Estimated by a model fitted to DFT

We ran estimated r²SCAN+rVV10 on P63/mcm Ti5Si3(10-10) on Pm-3m LaZn(110) and found that its work of separation is 2.8 J/m².

We ran estimated r²SCAN+rVV10 on Fdd2 Au2O3(110) on top of Fm-3m CeO2(110) and found that its work of separation is 2.1 J/m².

When P213 PdGa(100) on top of C2/m Nb2Se(001) is calculated with estimated r²SCAN+rVV10, the work of separation is 1.4 J/m².

We ran estimated r²SCAN+rVV10 on R3m NiS(10-11) on top of Cmcm Ta3N5(110) (remark: this method failed a lab check: work of separation) and found that its work of separation is 1 J/m².

When I4/mcm Zr2Si(211) on top of Fm-3m KI(110) is calculated with estimated r²SCAN+rVV10 (remark: this method failed a lab check: work of separation), the work of separation is 0.6 J/m².

We ran estimated r²SCAN+rVV10 on P4/mbm Hf3Ge2(110) on P2/c InTaO4(110) (remark: this method failed a lab check: work of separation) and found that its work of separation is 3.1 J/m².

We ran estimated r²SCAN+rVV10 on Fd-3m LaPt2(110) on Pnma LaScO3(100) (remark: this method failed a lab check: work of separation) and found that its work of separation is 1.6 J/m².

We ran estimated r²SCAN+rVV10 on Fm-3m Ir2P(111) on top of P4/mmm TaRu(110) and found that its work of separation is 4.8 J/m².